Surrogate-model predictions for known or invented materials (not simulated directly).

Calculations on non-crystalline 58.7Ga₂O₃·25.4ZnO·15.9ZrO₂ with ML-r2SCAN (remark: a learned potential made the glass) yield a static dielectric constant ε0 of 12.7.